Estimates, from a fitted model

Columns: ML-estimated volume per atom [Å³]; ML-estimated linear expansion coefficient [10⁻⁶/K]; ML-estimated thermal conductivity [W/mK]; ML-estimated melting point [K]
LiH$_{6}$C$_{6}$N$_{4}$O 9.88 27.8 2.9 489
Nb$_{2}$Na$_{6}$Sr$_{3}$O$_{11}$ 13.67 17.2 1.9 1774
Cs0.6Li0.4ReCl4O2 (P21/c) 24.9 34.9 0.9 487
HoI$_{2}$ 35.7 24.6 3.4 1136
Hg$_{2}$Zn$_{2}$Cl$_{6}$O 24.2 21.1 0.54 591
Mg4As3 22.9 13.4 2.8 1558
RbYS2O6 16.23 20.8 1.8 1030
Al$_{2}$Mn$_{3}$Lu$_{3}$Si 18.66 11.9 2.8 1527
Mg2P3HO9 11.47 11.4 3.1 1174
NaH$_{3}$Ir$_{2}$O$_{6}$ 9.59 14.2 3.7 987
Nd$_{2}$O$_{2}$TiP$_{2}$ 17.69 11.3 2.3 1966
CuTlEr$_{2}$Se$_{4}$ 24.8 13.7 1.1 1478
NiMnRb$_{2}$C$_{6}$N$_{6}$ 16.86 15.8 2.2 812
CaLaCo2O6 10.78 12.5 5.8 1698
Ga$_{3}$K$_{5}$F$_{14}$ (P2$_{1}$/c, No. 14) 14.74 26.4 2.3 955
Pd$_{3}$Ga$_{3}$Mn$_{2}$O$_{12}$ 10.67 6.9 5.6 1428
Bi$_{2}$Se$_{4}$O$_{11}$ 14.93 19.3 1.3 829
CoBa$_{2}$FO$_{3}$ 16.45 14.2 1.9 1560
Cu$_{0.34}$Mg$_{1.66}$AlO$_{4}$ 9.71 8.1 7.8 1911
Fe$_{2}$PdO$_{2}$F$_{2}$ 11.74 9.9 4.1 1314
Cs$_{2}$PrPWO$_{8}$ 17.61 13.2 1.0 1432
Ta4S9I8 (Pna21) 29.4 22.4 1.5 890
Ce$_{2}$Ga$_{3}$Cu$_{14}$Si$_{2}$Au 14.31 14.7 19 1260
K$_{0.32}$Cs$_{0.68}$Cl 35.5 43.2 0.9 890